* Sc3InSe6 (R3): ML-r2SCAN shear modulus 27.1 GPa
* FeRu(ClO3)2 (#148): ML-PBEsol+U static dielectric constant ε_0 13.8
* Yb2Bi2SbAs3O16 (#119): ML-r2SCAN estimated band gap 0.70 eV
* Sr4Al2C2O11 (#5), vacant oxygen site (Va_O): ML-r2SCAN with HSE06 band edges (remark: further charges may be stable) donor level (+/0) above E_v 3.05 eV
* Pt2RhAg (#225), single Pt ↔ Rh site swap, charge: 0: ML-r2SCAN antisite pair formation energy (nearby sites) -0.06 eV
* Sr4Os2Ag5 (#10): ML-r2SCAN enthalpy of formation -0.05 eV atom⁻¹
* Sr0.5Pb0.5Zr0.25Ti0.75O3/KNbO3 heterostructure, strained to Sr0.5Pb0.5TiO3 (001): an ML model of a dielectric-dependent hybrid+SOC (remark: this method failed a lab check) conduction-band edge of KNbO3 above that of Sr0.5Pb0.5Zr0.25Ti0.75O3 -0.66 eV
* Rh5Ta3O12 (#1): ML-r2SCAN+U hole effective mass m_h* 4.4 mₑ
* Zr4C3(3 1 -1) surface (#12): ML-r2SCAN energy of hydrogen adsorption with the regularized-restored SCAN (r²SCAN) functional -1.15 eV
* KBi3Hf2Nb2O12(0 1 0) surface (#2): ML-r2SCAN+rVV10 surface formation energy 0.80 J m-2
* Ca2ZnTiO5(1 1 0) surface (#46): ML-r2SCAN surface formation energy 1.17 J m-2
* H10C7IN5O3 (P-1): ML-HSE06 estimated band gap 3.47 eV
* RbBaCa2Sc2GaAs2O5 (#119): ML-r2SCAN estimated band gap 1.36 eV
* HgBe2Se2O(1 0 0) surface (#36): ML-r2SCAN+rVV10 surface formation energy 0.44 J m-2
* Cu2Zr3N4 (#164): ML-r2SCAN bulk modulus B 210 GPa
* Sr3Pd3Al2 (#62): ML-r2SCAN plasma frequency 2.48 eV